PtGe(001) [Pnma]/BeSiN2(100) [Pna21] by ML-r2SCAN+rVV10 (remark: this method failed a lab check) => ideal work of separation (W_sep) 1.97 J m⁻²
YRh2(111) [Fd-3m]/GaS(0001) [P63/mmc] by ML-r2SCAN+rVV10 (remark: this method failed a lab check) => ideal work of separation (W_sep) 1.38 J m⁻²
Im-3m Li(100) on Amm2 BaTiO3(100) by ML-r2SCAN+rVV10 (remark: this method failed a lab check) => ideal work of separation (W_sep) 2.23 J m⁻²
P63/mmc Hf2S(0001) on I-42d CuGaS2(110) by ML-r2SCAN+rVV10 (remark: this method failed a lab check) => ideal work of separation (W_sep) 3.02 J m⁻²
MgSe(100) [Fm-3m]/ThO2(110) [Fm-3m] by ML-r2SCAN+rVV10 (remark: this method failed a lab check) => ideal work of separation (W_sep) 1.00 J m⁻²
P63/mmc Er(10-10) on P212121 BaSiO3(001) by ML-r2SCAN+rVV10 (remark: this method failed a lab check) => ideal work of separation (W_sep) 1.00 J m⁻²
LaOBr(001) [P4/nmm]/KPbCl3(010) [Pnma] by ML-r2SCAN+rVV10 (remark: this method failed a lab check) => ideal work of separation (W_sep) 0.30 J m⁻²
TiC(100) [Fm-3m]/CsPbCl3(100) [Pm-3m], lattice match 3 by ML-r2SCAN+rVV10 (remark: this method failed a lab check) => ideal work of separation (W_sep) 0.53 J m⁻²
HgIn(01-12) [R-3m]/ZnSiN2(100) [Pna21] by ML-r2SCAN+rVV10 (remark: this method failed a lab check) => ideal work of separation (W_sep) 1.31 J m⁻²
NbRuSb(110) [F-43m]/Ca3SiO(110) [Pnma] by ML-r2SCAN+rVV10 (remark: this method failed a lab check) => ideal work of separation (W_sep) 1.85 J m⁻²
SrNb4O6(001) [P4/mmm]/CaZn2As2(10-11) [P-3m1] by ML-r2SCAN+rVV10 (remark: this method failed a lab check) => ideal work of separation (W_sep) 0.94 J m⁻²
PbTiO3(110) [Pm-3m]/Co2FeAl(110) [Fm-3m] by ML-r2SCAN+rVV10 (remark: this method failed a lab check) => ideal work of separation (W_sep) 1.94 J m⁻²
Cu2GeTe3(010) [Imm2]/Ba2CaWO6(001) [I4/m] by ML-r2SCAN+rVV10 (remark: this method failed a lab check) => ideal work of separation (W_sep) 0.69 J m⁻²
I-42m Ag2BaGeS4(100) on I4/mmm Mn2Au(103) by ML-r2SCAN+rVV10 (remark: this method failed a lab check) => ideal work of separation (W_sep) 1.53 J m⁻²
Ba3P4(110) [Fdd2]/GaSb(100) [F-43m] by ML-r2SCAN+rVV10 (remark: this method failed a lab check) => ideal work of separation (W_sep) 0.91 J m⁻²
Si(100) [Fd-3m]/B6O(10-11) [R-3m] by ML-r2SCAN+rVV10 (remark: this method failed a lab check) => ideal work of separation (W_sep) 3.24 J m⁻²